Q: What does ML-r²SCAN give for CaCo2Sn2 (P2_1/m)?
A: The universal anisotropy index A^U is 0.75.

Q: What does ML-r²SCAN give for BaSr2PtTe6 (P2_1/c)?
A: The universal anisotropy index A^U is 0.96.

Q: What does ML-r²SCAN give for MnYSn (F-43m)?
A: The universal anisotropy index A^U is 0.265.

Task: estimate the ML-r2SCAN+rVV10 result for ZnAsS3 (C2/m).
Answer: universal anisotropy index A^U 5.6

Q: What does ML-r²SCAN give for TaNi3Pd2 (Cmmm)?
A: The universal anisotropy index A^U is 0.65.

Task: estimate the ML-r²SCAN result for CuHg2InS4 (I-42m).
Answer: universal anisotropy index A^U 1.12

Task: estimate the ML-r²SCAN result for Rb3MoW2O12 (P-4).
Answer: universal anisotropy index A^U 0.71

Task: estimate the ML-r²SCAN result for Zn2Rh4GaSi (P-42m).
Answer: universal anisotropy index A^U 0.062

Task: estimate the ML-r2SCAN+rVV10 result for TaSb3O7 (P-1).
Answer: universal anisotropy index A^U 1.63

Task: estimate the ML-r²SCAN result for ScWBe2 (R-3m).
Answer: universal anisotropy index A^U 0.89

Q: What does ML-r²SCAN give for BaZr2ZnAg (I-4m2)?
A: The universal anisotropy index A^U is 0.57.

Task: estimate the ML-r²SCAN result for Ni5In (Cmmm).
Answer: universal anisotropy index A^U 0.96